Estimates, from a fitted model

Each compound, then its ML-estimated bandgap [electron volts]
Cl30Rb10Rh3Sb2: 2.03
SbYbP2S6: 1.45
In0.8Ga0.2As0.06P0.94: 1.54
Al4Cu2Te7: 2.07
Cs6SeI4: 3.92
KTaAl2O6: 5.14
Cu0.06Ag0.94Br: 2.55
Zn0.37Mg0.63Ga2O4 (Fd-3m): 4.94
Nb0.9Sb0.1NO: 1.98
Sr2.81Ba0.19N0.92O0.06Sb: 1.16
Mn2Y2Te2O3 (I4/mmm): 1.53
Ga2Ti2O7: 3.67
Fe2Sr2SiS6: 1.41
Sr3Sm2P4S16: 3.11
In3Se4 (Pnma): 1.00
ZnH6Se1.8S0.2O8: 5.09